Surrogate-model predictions

Pnma PdSi(101) on Pm-3m CuAu3(110) by ML-r2SCAN+rVV10 -> work of separation 2.41 J/m²
rhombohedral YOF(0001) on top of rhombohedral Ca₂PI(0001) by ML-r2SCAN+rVV10 -> work of separation 0.11 J/m²
P63/mmc Co(0001) on P-31m Li2ZrF6(10-10) by ML-r2SCAN+rVV10 (remark: this method failed a lab check: work of separation) -> work of separation 0.28 J/m²
P-3m1 Ta2C(0001) on Immm Na2PtO2(010) by ML-r2SCAN+rVV10 (remark: this method failed a lab check: work of separation) -> work of separation 1.99 J/m²
chalcopyrite MgGeP₂(100) on top of cubic ZnS(110) by ML-r2SCAN+rVV10 -> work of separation 0.66 J/m²
orthorhombic BaAg₂(121) on top of rhombohedral LaCuO₂(011̄2) by ML-r2SCAN+rVV10 (remark: this method failed a lab check: work of separation) -> work of separation 0.89 J/m²
hexagonal CuAlO₂(101̄0) on top of tetragonal SnF₄(001) by ML-r2SCAN+rVV10 -> work of separation 0.45 J/m²
P6/mmm MgB2(0001) on P4/mbm Nb3B2(100) by ML-r2SCAN+rVV10 -> work of separation 5.29 J/m²
tetragonal BaAu₂O₄(112) on top of monoclinic ZrSe₃(001) by ML-r2SCAN+rVV10 -> work of separation 1.17 J/m²
I4/mmm TaNi2(001) on Pm-3n Mo3Si(100) by ML-r2SCAN+rVV10 -> work of separation 4.91 J/m²
hexagonal Pt₂B(0001) on top of tetragonal MoO₂(001) by ML-r2SCAN+rVV10 -> work of separation 1.94 J/m²
rhombohedral Y₂C(101̄4) on top of body-centered cubic W(110) by ML-r2SCAN+rVV10 -> work of separation 2.94 J/m²
Cu(111) deposited on Ta-terminated TaB₂(0001) by ML-r2SCAN+rVV10 (remark: this method has passed no lab check, and failed one on pairs that react) -> work of separation 4.39 J/m²
cubic ZrB₁₂(110) on top of orthorhombic Cs₂P₃(001) by ML-r2SCAN+rVV10 (remark: this method failed a lab check: work of separation) -> work of separation 0.57 J/m²
I4/mmm NbPd3(001) on Cmcm Gd3NbO7(010) by ML-r2SCAN+rVV10 (remark: this method failed a lab check: work of separation) -> work of separation 1.44 J/m²
hexagonal SrAg₅(0001) on top of rhombohedral InF₃(112̄0) by ML-r2SCAN+rVV10 (remark: this method failed a lab check: work of separation) -> work of separation 1.85 J/m²
P42/mnm TiO2(110) on R-3m RbTmO2(0001) by ML-r2SCAN+rVV10 -> work of separation 0.52 J/m²
CuAu-I-type MnPt(101) on top of CaCu5-type YCo₅(101̄0) by ML-r2SCAN+rVV10 -> work of separation 3.7 J/m²
Fm-3m Au(100) on Cmc21 Al4CO4(010) by ML-r2SCAN+rVV10 (remark: this method failed a lab check: work of separation) -> work of separation 1.09 J/m²
TiAl3-type NbGa₃(101) on top of orthorhombic MoO₃(100) by ML-r2SCAN+rVV10 (remark: this method failed a lab check: work of separation) -> work of separation 1.5 J/m²
Ag(111) deposited on Mg-terminated MgB₂(0001) by ML-r2SCAN+rVV10 (remark: this method has passed no lab check, and failed one on pairs that react) -> work of separation 2.3 J/m²
orthorhombic YSi(001) on top of tetragonal Hf₂Ge(101) by ML-r2SCAN+rVV10 -> work of separation 2.37 J/m²
Pd(001) deposited on rock salt-type TaN(110) by ML-r2SCAN+rVV10 (remark: this method has passed no lab check, and failed one on pairs that react) -> work of separation 4.06 J/m²
CaF2-type NiSi₂(111) on top of D0a Cu₃Al(100) by ML-r2SCAN+rVV10 -> work of separation 2.48 J/m²
orthorhombic Ir₃Si₄(100) on top of C49 ZrSi₂(021) by ML-r2SCAN+rVV10 -> work of separation 2.74 J/m²
monoclinic Cu₂GeSe₃(010) on top of half-Heusler ThNiSn(110) by ML-r2SCAN+rVV10 -> work of separation 1.91 J/m²
rhombohedral NiS(022̄1) on top of body-centered cubic Nb(110) by ML-r2SCAN+rVV10 -> work of separation 3.95 J/m²
hexagonal YGa₂(0001) on top of D019 Ti₃Al(101̄0) by ML-r2SCAN+rVV10 -> work of separation 3.14 J/m²
face-centered cubic Ac(110) on top of orthorhombic Sr₂SnS₄(010) by ML-r2SCAN+rVV10 (remark: this method failed a lab check: work of separation) -> work of separation 2.24 J/m²
Fm-3m LaS(100) on P63/mmc MoTe2(0001) by ML-r2SCAN+rVV10 (remark: this method failed a lab check: work of separation) -> work of separation 0.8 J/m²
CsCl-type YAg(110) on top of pyrochlore Bi₂Ir₂O₇(100) by ML-r2SCAN+rVV10 -> work of separation 4.07 J/m²
Pm-3m NdB6(111) on R-3m LiRhO2(0001) by ML-r2SCAN+rVV10 (remark: this method failed a lab check: work of separation) -> work of separation 1.22 J/m²